Predictions of a model fitted to DFT for materials that may not exist (not calculations):

Q: What does ML-r2SCAN+rVV10 give for tetragonal CaCdSb (space group I4/mmm, no. 139)?
A: The Young's modulus is 66 GPa.

Q: What does ML-r2SCAN give for orthorhombic Ti4Sn2Sb2O13 (space group C2221, no. 20)?
A: The Young's modulus is 113 GPa.

Q: What does ML-r2SCAN give for Sr3Y2Au4 (space group C2/m)?
A: The Young's modulus is 38.7 GPa.

Task: estimate the ML-r2SCAN+rVV10 result for monoclinic Ba3Hf10Co3Sn11 (space group P21/m, no. 11).
Answer: Young's modulus 113 GPa

Task: estimate the ML-r2SCAN result for monoclinic Ti15In20Pd3Au2 (space group P2/m, no. 10).
Answer: Young's modulus 125 GPa

Q: What does ML-r2SCAN give for orthorhombic Sr4Au3Ge (space group Pmm2, no. 25)?
A: The Young's modulus is 48.7 GPa.

Task: estimate the ML-r2SCAN result for triclinic Th2Zr2Ca7C9 (space group P-1, no. 2).
Answer: Young's modulus 88 GPa

Task: estimate the ML-r2SCAN result for monoclinic ordered Ga0.5Al0.5PO4 (space group C2, no. 5).
Answer: Young's modulus 52 GPa

Q: What does ML-r2SCAN give for orthorhombic Ba8RuPdCo2 (space group Cmmm, no. 65)?
A: The Young's modulus is 18.2 GPa.

Q: What does ML-r2SCAN+rVV10 give for orthorhombic Pb3O2Se (space group Cmcm, no. 63)?
A: The Young's modulus is 40.7 GPa.

Q: What does ML-r2SCAN give for orthorhombic Ga16Si6Ag3Ge2Au (space group Amm2, no. 38)?
A: The Young's modulus is 88 GPa.

Task: estimate the ML-r2SCAN result for orthorhombic Th2NiIn3 (space group Fmmm, no. 69).
Answer: Young's modulus 106 GPa

Task: estimate the ML-r2SCAN+rVV10 result for orthorhombic Hf17TcO36 (space group Amm2, no. 38).
Answer: Young's modulus 231 GPa

Task: estimate the ML-r2SCAN result for SrCu2F7 (space group C2/c).
Answer: Young's modulus 74 GPa

Task: estimate the ML-r2SCAN result for cubic YCu2Al20 (space group Fd-3m, no. 227).
Answer: Young's modulus 112 GPa

Q: What does ML-r2SCAN+rVV10 give for trigonal Ni5Ge2S3 (space group P-3, no. 147)?
A: The Young's modulus is 125 GPa.

Task: estimate the ML-PBEsol result for monoclinic La7ScC16 (space group Cc, no. 9).
Answer: Young's modulus 110 GPa

Task: estimate the ML-r2SCAN result for trigonal Ba2SrAu6O12 (space group P-3m1, no. 164).
Answer: Young's modulus 58 GPa

Q: What does ML-r2SCAN give for Li2Mn4O9 (space group Pmn21)?
A: The Young's modulus is 185 GPa.

Q: What does ML-r2SCAN give for tetragonal ordered Ta0.2Nb0.8 (space group I4/m, no. 87)?
A: The Young's modulus is 96 GPa.

Q: What does ML-r2SCAN give for hexagonal ordered Sr0.5Ca0.5As2 (space group P6/mmm, no. 191)?
A: The Young's modulus is 60 GPa.

Q: What does ML-r2SCAN give for cubic Mg3AsS4 (space group P-43m, no. 215)?
A: The Young's modulus is 33.4 GPa.

Task: estimate the ML-r2SCAN result for tetragonal MgAl2GeN4 (space group P-42m, no. 111).
Answer: Young's modulus 291 GPa

Q: What does ML-r2SCAN give for tetragonal Hf2Zn3 (space group I4/mmm, no. 139)?
A: The Young's modulus is 129 GPa.